Machine-learning estimates, not calculations

Q: What does ML-predicted r2SCAN+rVV10 give for YGe (111) on top of Re (0001)?
A: The work of separation is 3.12 J/m².

Q: What does ML-predicted r2SCAN+rVV10 give for CoGe2 (111) on top of Ru (10-11)?
A: The work of separation is 3.85 J/m².

Task: estimate the ML-predicted r2SCAN+rVV10 result for Bi2Te2S (0001) on top of CdF2 (111).
Answer: work of separation 0.28 J/m²

Task: estimate the ML-predicted r2SCAN+rVV10 result for MnPt (001) on top of Ag (100).
Answer: work of separation 3.11 J/m²

Task: estimate the ML-predicted r2SCAN+rVV10 result for Pt3Sn (111) in contact with ζ-Fe2N-type W2C (101) (remark: this method has passed no lab check, and failed one on pairs that react).
Answer: work of separation 3.71 J/m²

Q: What does ML-predicted r2SCAN+rVV10 give for Na (110) in contact with rock salt-type CaO (001) (remark: this method failed a lab check: a work of adhesion's change between two substrates)?
A: The work of separation is 0.29 J/m².

Task: estimate the ML-predicted r2SCAN+rVV10 result for Ca (111) in contact with YB-terminated aluminium diboride-type YB2 (11−21) (remark: this method has passed no lab check, and failed one on pairs that react).
Answer: work of separation 1.93 J/m²

Task: estimate the ML-predicted r2SCAN+rVV10 result for CuZn (110) in contact with Ti-terminated 312 MAX-type Ti3SiC2 (0001) (remark: this method has passed no lab check, and failed one on pairs that react).
Answer: work of separation 3.87 J/m²

Task: estimate the ML-predicted r2SCAN+rVV10 result for Pt2Si (112) on top of Li3P (10-10) (remark: this method failed a lab check: work of separation).
Answer: work of separation 1.76 J/m²

Task: estimate the ML-predicted r2SCAN+rVV10 result for MgH2 (100) on top of LiTaO3 (11-20).
Answer: work of separation 2.09 J/m²

Q: What does ML-predicted r2SCAN+rVV10 give for RbTmO2 (10-14) on top of HfSe2 (0001)?
A: The work of separation is 0.42 J/m².

Task: estimate the ML-predicted r2SCAN+rVV10 result for Be (0001) in contact with scheelite-type HfGeO4 (112) (remark: this method failed a lab check: a work of adhesion's change between two substrates).
Answer: work of separation 1.77 J/m²

Task: estimate the ML-predicted r2SCAN+rVV10 result for t-ZrO2 (101) on top of Ag2GeS3 (100).
Answer: work of separation 0.42 J/m²

Task: estimate the ML-predicted r2SCAN+rVV10 result for Zr (0001) in contact with Ti-terminated Mn5Si3-type Ti5Si3 (10−11) (remark: this method has passed no lab check, and failed one on pairs that react).
Answer: work of separation 3.65 J/m²

Q: What does ML-predicted r2SCAN+rVV10 give for P-421c Pd4Se(001) on I-42m Cu2ZnGeS4(001) (remark: this method failed a lab check: work of separation)?
A: The work of separation is 1.76 J/m².

Task: estimate the ML-predicted r2SCAN+rVV10 result for SrPd2 (111) on top of Nd (0001).
Answer: work of separation 1.87 J/m²

Task: estimate the ML-predicted r2SCAN+rVV10 result for Ti2GaN (10-10) on top of Ti3Al (10-10).
Answer: work of separation 2.93 J/m²

Q: What does ML-predicted r2SCAN+rVV10 give for SrTl (110) on top of CaZn2As2 (10-11) (remark: this method failed a lab check: work of separation)?
A: The work of separation is 0.85 J/m².

Task: estimate the ML-predicted r2SCAN+rVV10 result for ScPt (110) on top of Fe (110).
Answer: work of separation 3.57 J/m²

Q: What does ML-predicted r2SCAN+rVV10 give for TiSi2 (001) (Fddd) on top of BaPbO3 (001) (remark: this method failed a lab check: work of separation)?
A: The work of separation is 3.71 J/m².

Task: estimate the ML-predicted r2SCAN+rVV10 result for ScAl3 (110) on top of orthorhombic perovskite BaTiO3 (010) (remark: this method failed a lab check: work of separation).
Answer: work of separation 1.9 J/m²

Q: What does ML-predicted r2SCAN+rVV10 give for TaON (100) on top of K2SnCl6 (100)?
A: The work of separation is 0.46 J/m².

Task: estimate the ML-predicted r2SCAN+rVV10 result for NdS (100) on top of ZrB12 (100).
Answer: work of separation 2.06 J/m²

Q: What does ML-predicted r2SCAN+rVV10 give for Pm-3m NbIr3(110) on Fdd2 Sr3P4(010) (remark: this method failed a lab check: work of separation)?
A: The work of separation is 3.44 J/m².

Q: What does ML-predicted r2SCAN+rVV10 give for Ca (110) on top of NiGe (101)?
A: The work of separation is 2.43 J/m².

Q: What does ML-predicted r2SCAN+rVV10 give for Im-3m Na(100) on C2/m TiO(201)?
A: The work of separation is 1.03 J/m².

Task: estimate the ML-predicted r2SCAN+rVV10 result for Im-3m Cs(100) on Fd-3m LaPt2(100).
Answer: work of separation 1.01 J/m²

Task: estimate the ML-predicted r2SCAN+rVV10 result for Ta2B (101) on top of Hf2Te (001).
Answer: work of separation 2.62 J/m²

Q: What does ML-predicted r2SCAN+rVV10 give for Sr (001) in contact with rock salt-type VC (001) (remark: this method has passed no lab check, and failed one on pairs that react)?
A: The work of separation is 1.5 J/m².

Q: What does ML-predicted r2SCAN+rVV10 give for CuMnAs (001) on top of Al (111)?
A: The work of separation is 2.97 J/m².

Q: What does ML-predicted r2SCAN+rVV10 give for Ni3N (11-21) on top of Y2BiO2 (101)?
A: The work of separation is 1.64 J/m².

Task: estimate the ML-predicted r2SCAN+rVV10 result for Fm-3m GeTe(110) on P4/nmm LaCuOSe(102).
Answer: work of separation 0.61 J/m²